PtSn(10-11) on top of Ge(110) / ML-r2SCAN+rVV10 / shortest nearest-neighbour distance across the interface 2.42 Å